Estimated by a model fitted to DFT

crystal; symmetry; case; theory; result
monoclinic HfO2; P21/c; interstitial F next to interstitial Mn; ML-predicted HSE06; binding energy E_b (Fermi energy at the conduction band edge, positive if bound) 0.1 eV
alpha-quartz SiO₂; -; F–Cr defect pair (F_O–Crᵢ); ML-HSE06; binding energy E_b ((F_O–Crᵢ)⁻ formed from F_O⁻ + Crᵢ⁰, positive if bound) 0.97 eV
alpha-Al₂O₃; -; Y–F defect pair (Y_Al–Fᵢ); ML-estimated HSE06; binding energy E_b ((Y_Al–Fᵢ)⁻ formed from Y_Al⁰ + Fᵢ⁻, positive if bound) 0.7 eV
zinc-blende SiC; -; Be–Ge defect pair (Be_C–Ge_Si); surrogate HSE06; binding energy E_b ((Be_C–Ge_Si)⁺ formed from Be_C⁺ + Ge_Si⁰, positive if bound) 0.47 eV
Si; Fd-3m; vanadium migration by the interstitial mechanism, diamond-cubic, charge +1; ML-r2SCAN; migration barrier 1.19 eV
monoclinic Ga₂O₃; -; Ti–C defect pair (Ti_Ga–Cᵢ); ML-HSE06; binding energy E_b ((Ti_Ga–Cᵢ)²⁺ formed from Ti_Ga⁺ + Cᵢ⁺, positive if bound) -0.49 eV
wurtzite GaN; P63mc; Ge on Ga's site next to La on Ga's site; ML-HSE06; binding energy E_b ((Ge_Ga–La_Ga)⁺ formed from Ge_Ga⁺ + La_Ga⁰, positive if bound) 0.11 eV